Learned estimates of DFT results for real and hypothetical materials (not simulated directly)

a-(SiO2)0.99(Sc2O3)0.01 was studied in ML-r2SCAN (remark: a learned potential made the glass), where its estimated gap with tail states equals 5.24 eV.
largely disordered CrHf on a-ZrO2 was studied in ML-r2SCAN (remark: a learned potential made the glass; this method failed a lab check), where its effective work function equals 3.58 eV.
Er5Ni2Te2 in Cmcm was studied in ML-r2SCAN, where its energy of formation equals -0.89 eV per atom.
ordered ZnSn0.5Ge0.5As2 in I-4, no. 82 was studied in ML-r2SCAN, where its bulk modulus equals 66 GPa.
Within ML-r2SCAN, HfSn15H64 in P1, no. 1 (remark: without LO-TO splitting) is found to have a top optical phonon of 2300 cm⁻¹.
Within ML-r2SCAN+rVV10, monolayer Bi2Te3 on Ni(110) is found to have a unrelaxed work of separation of 2.71 J/m².
GeSO4 in P-1, no. 2 was studied in ML-HSE06, where its electronic permittivity equals 3.04.
Within ML-r2SCAN+rVV10, amorphous Te85Si15 oxide (remark: a learned potential made the glass) is found to have a density of 5.21 g/cm³.
Silicon incorporated on the aluminum sublattice (SiAl) in CaAl2O4 (monocalcium aluminate) in P21/m, no. 11 was studied in ML-DD-RSH-CAM (remark: further charges may be stable), where its transition level above valence band (0/-1) equals 8.23 eV.
Ca4VZnRh2O12 in Pm, no. 6 was studied in ML-r2SCAN, where its shear modulus equals 66 GPa.
Within ML-r2SCAN, Sc2Ag6Bi3Au9 in C2/m, no. 12 is found to have a shear modulus of 23.6 GPa.
Within ML-r2SCAN, HfSiAs in Pnma, no. 62 is found to have a bulk modulus of 128 GPa.
tetragonal CdZnTe2 (001) [zincblende (100)] on a cubic indium phosphide (100) substrate was studied in ML-r2SCAN+rVV10 with HSE06 band edges, where its valence offset (film less substrate) equals 0.24 eV.
Within ML-r2SCAN+rVV10 with HSE06 band edges, cubic lead telluride (100) on a cubic zinc sulfide (111)B substrate, coincidence cell 2 is found to have a valence offset (film less substrate) of 0.88 eV.
Within ML-r2SCAN, a dilute Au solute in Ni in Fm-3m is found to have a heat of solution from its element of 0.87 eV.
Within ML-r2SCAN, Zr3Cu on a-Al2O3 (remark: a learned potential made the glass; this method failed a lab check) is found to have an effective work function of 3.72 eV.
Within ML-r2SCAN+rVV10, niobium carbide (100)/bismuth selenide monolayer is found to have a unrelaxed work of separation of 0.66 J/m².
a-Ge26Te61Se13 was studied in ML-HSE06 (remark: a learned potential made the glass), where its estimated gap without tail states equals 1.37 eV.
Within ML-HSE06, the (021) MgTe8As6Pb2Se4 surface in P21/m, no. 11 (from the bulk band edges) is found to have an ionization potential of 5.16 eV.
LiAg4F5 in P3m1, no. 156 was studied in ML-r2SCAN, where its estimated band gap equals 0.22 eV.
Within ML-r2SCAN+rVV10 with HSE06 band edges, Td-MoTe2/phosphorene monolayer (remark: this method failed a lab check) is found to have an electron barrier of 0.93 eV.
Within ML-r2SCAN with HSE06's shift, a-In49Ga18Se33 (remark: a learned potential made the glass; this method failed a lab check) is found to have an estimated Tauc gap of 0.45 eV.
Within ML-r2SCAN, Al7O2F17 in Cc, no. 9 is found to have an energy of formation of -3.74 eV per atom.
Within ML-r2SCAN, SrPbS2O6 in Pnma, no. 62 is found to have a mean lattice thermal conductivity with one isotope of each element at 300 K by the Boltzmann equation in r2SCAN of 0.92 W/(m K).
Within an ML model of a dielectric-dependent hybrid with spin–orbit coupling, the PbZrxSn1−xO3 (x = 0.25)–SrZrxSn1−xO3 (x = 0.25) heterointerface, coherently strained to (001)-oriented BaSnO3 (remark: this method failed a lab check) is found to have a hole barrier from the first layer into the second of 1.04 eV.
Hf3Si2/gallium arsenide (100) was studied in ML-r2SCAN, where its interface energy equals 0.52 J/m².
the gallium arsenide–In0.625Ga0.375As0.9375Sb0.0625 heterointerface, coherently strained to (110)-oriented InP was studied in ML-HSE06 with spin–orbit coupling (remark: this method failed a lab check), where its electron barrier from the first layer into the second equals -0.08 eV.
Within ML-r2SCAN, amorphous Si82Y12Al6 oxynitride with 15% N (remark: a learned potential made the glass) is found to have a formation energy of -2.69 eV/atom.
Within ML-r2SCAN+rVV10, the CrHCl bilayer (remark: this method failed a lab check) is found to have a work of separation of 0.255 J/m².
FeNi4Ir in Cmmm was studied in ML-r2SCAN, where its plasma frequency equals 4.99 eV.
Ga3VO6 in R-3, no. 148 was studied in ML-r2SCAN+U, where its estimated band gap equals 1.59 eV.
Within ML-r2SCAN, MnCoNi12Ge2 in I4/m, no. 87 is found to have an energy of formation of -0.13 eV per atom.